Estimated by a model fitted to DFT

Task: estimate the surrogate hybrid DFT (HSE06) result for the (Y_Hf + S_O) complex in monoclinic hafnium oxide.
Answer: Eb (positive means attraction) for (S_O–Y_Hf)[+1] from S_O[+2] + Y_Hf[-1] 0.74 eV

Task: estimate the ML-hybrid DFT (HSE06) result for V_Zn-mediated Ta_Zn diffusion in cubic zinc selenide (ZnSe) (space group F-43m) (zinc-blende, charge state +1).
Answer: migration barrier 1.74 eV

Task: estimate the surrogate hybrid DFT (HSE06) result for the (Si_B + N_B) complex in c-boron nitride.
Answer: Eb (positive means attraction) for (N_B–Si_B)[0] from N_B[-1] + Si_B[+1] 1.68 eV

Task: estimate the ML-hybrid DFT (HSE06) result for the (Y_W + Ge_W) complex in 2H-tungsten disulfide.
Answer: Eb (positive means attraction) for (Ge_W–Y_W)[-1] from Ge_W[0] + Y_W[-1] 0.41 eV

Task: estimate the surrogate hybrid DFT (HSE06) result for the (W_Zr + N_O) complex in m-zirconia.
Answer: Eb (positive means attraction) for EF at midgap 1.28 eV

Q: What does ML-predicted hybrid DFT (HSE06) give for the (Mg_Cd + In_Cd) complex in zincblende cadmium telluride (space group F-43m)?
A: The Eb (positive means attraction) for EF at the CBM is 0.04 eV.

Q: What does surrogate hybrid DFT (HSE06) give for Zr on W's site next to interstitial Li in 2H-WSe2 (space group P63/mmc)?
A: The Eb (positive means attraction) for neutral pair from neutral constituents is 1.79 eV.

Q: What does surrogate hybrid DFT (HSE06) give for the (Ga_Si + Bi_Si) complex in 4H-silicon carbide?
A: The Eb (positive means attraction) for (Bi_Si–Ga_Si)[-2] from Bi_Si[-1] + Ga_Si[-1] is -0.34 eV.

Task: estimate the ML-estimated hybrid DFT (HSE06) result for B on Si's site next to interstitial Na in beta-Si3N4 (space group P63/m).
Answer: Eb (positive means attraction) for (B_Si–Na_i)[0] from B_Si[-1] + Na_i[+1] 1.05 eV

Task: estimate the ML-predicted hybrid DFT (HSE06) result for the (I_S + F_S) complex in 2H-molybdenum disulfide (space group P6_3/mmc) (remark: shallow levels aren't counted).
Answer: (+1/0) charge transition level above the VBM 0.76 eV

Q: What does estimated hybrid DFT (HSE06) give for a vacancy of B next to interstitial Cu in cubic BAs (space group F-43m) (remark: shallow levels aren't counted)?
A: The (-1/-2) charge transition level above the VBM is 0.98 eV.

Task: estimate the surrogate hybrid DFT (HSE06) result for the (Y_Ga + Sr_Ga) complex in cubic gallium antimonide (remark: shallow levels aren't counted).
Answer: (0/-1) charge transition level above the VBM 0.05 eV

Q: What does estimated hybrid DFT (HSE06) give for the (Cr_i + Sb_Si) complex in diamond cubic silicon?
A: The Eb (positive means attraction) for neutral pair from neutral constituents is 0.08 eV.

Task: estimate the ML-estimated hybrid DFT (HSE06) result for O on Zr's site next to Si on Hf's site in HfZrO4 (space group Pc) (an ordered alloy).
Answer: Eb (positive means attraction) for (O_Zr–Si_Hf)[-2] from O_Zr[-2] + Si_Hf[0] 0.9 eV

Q: What does ML-hybrid DFT (HSE06) give for the (Ti_Al + Be_Al) complex in α-alumina?
A: The Eb (positive means attraction) for (Be_Al–Ti_Al)[+1] from Be_Al[0] + Ti_Al[+1] is 0.29 eV.

Q: What does surrogate hybrid DFT (HSE06) give for the (C_La + Ag_La) complex in rhombohedral lanthanum aluminate (space group R-3c) (remark: shallow levels aren't counted)?
A: The (0/-1) charge transition level above the VBM is 1.15 eV.

Task: estimate the ML-hybrid DFT (HSE06) result for Y on In's site next to interstitial F in bixbyite In2O3 (space group Ia-3).
Answer: Eb (positive means attraction) for (Y_In–F_i)[0] from Y_In[0] + F_i[0] 0.48 eV

Q: What does ML-predicted DFT (r2SCAN) give for V_Ge-mediated F_Ge diffusion in cubic germanium (Ge) (space group Fd-3m) (diamond-cubic, charge state -2)?
A: The migration barrier is 1.34 eV.

Q: What does ML-predicted DFT (r2SCAN) give for migration of the barium interstitial in cubic YAG (Y3Al5O12) (space group Ia-3d) (garnet, charge state +2)?
A: The migration barrier is 1.33 eV.

Task: estimate the surrogate hybrid DFT (HSE06) result for the (Ti_Mg + P_Mg) complex in rocksalt magnesium oxide.
Answer: Eb (positive means attraction) for (P_Mg–Ti_Mg)[+4] from P_Mg[+2] + Ti_Mg[+2] -0.86 eV

Q: What does ML-estimated hybrid DFT (HSE06) give for Al on Si's site next to interstitial Fe in alpha-quartz SiO2 (space group P3221) (remark: shallow levels aren't counted)?
A: The (0/-1) charge transition level above the VBM is 5.56 eV.

Q: What does surrogate hybrid DFT (HSE06) give for migration of the tin interstitial in hexagonal gallium nitride (GaN) (space group P6_3mc) (wurtzite, charge state 0)?
A: The migration barrier is 1.32 eV.

Task: estimate the ML-predicted hybrid DFT (HSE06) result for a vacancy of Si next to interstitial Na in ZrSiO4 (space group I41/amd).
Answer: Eb (positive means attraction) for neutral pair from neutral constituents 6.2 eV

Task: estimate the ML-hybrid DFT (HSE06) result for F on O's site next to Sn on Ge's site in α-quartz GeO2 (space group P3121).
Answer: Eb (positive means attraction) for neutral pair from neutral constituents 0.88 eV